Surrogate-model predictions

When a film of hexagonal LaCu2(0001) on orthorhombic Ag3Sn(001) is calculated with estimated r2SCAN+rVV10, the work of separation is 2.02 J/m².
When a film of orthorhombic ZrGe2(021) on cubic LiZnP(110) is calculated with estimated r2SCAN+rVV10 (remark: this method failed a lab check: work of separation), the work of separation is 0.86 J/m².
When a film of tetragonal CrO2(110) on cubic Al(110) is calculated with estimated r2SCAN+rVV10, the work of separation is 3.21 J/m².
When a film of hexagonal Ni3N(0001) on cubic Nb(110) is calculated with estimated r2SCAN+rVV10, the work of separation is 5.44 J/m².
We ran estimated r2SCAN+rVV10 on a film of cubic VIr3(110) on cubic InSb(110) (remark: this method failed a lab check: work of separation) and found that its work of separation is 2.99 J/m².
When I4/mcm TiSb2(101) on Fm-3m ErSb(100) is calculated with estimated r2SCAN+rVV10, the work of separation is 1.04 J/m².
When a film of orthorhombic CsPbBr3(010) on trigonal CaZn2As2(10-11) is calculated with estimated r2SCAN+rVV10, the work of separation is 0.52 J/m².
We ran estimated r2SCAN+rVV10 on Fm-3m K2SnCl6(111) on R3m Sb2TeSe2(0001) and found that its work of separation is 0.25 J/m².